Surrogate-model predictions

crystal	space group	case	functional	result
4H-SiC	-	germanium at a silicon site next to tellurium replacing a carbon atom	surrogate HSE06	pair binding energy at total charge +2 -0.08 eV
monoclinic HfO2	P21/c	Cu at an interstitial site adjacent to a single Cd atom replacing Hf	surrogate HSE06	binding energy (positive if they attract) (between neutral defects) 6.76 eV
α-quartz SiO2	-	1NN complex of the K interstitial with As at a site normally held by Si	surrogate HSE06	binding energy (positive if they attract) (As_Si(+1) + K_i(+1) → As_Si–K_i(+2)) -1.13 eV
theta-Al2O3	C2/m	nearest-neighbor pair of Ge substituting for Al and substitutional Ge on the Al sublattice	ML-estimated HSE06	binding energy associated with Ge_Al(-1) + Ge_Al(+1) → Ge_Al–Ge_Al(0) 0.7 eV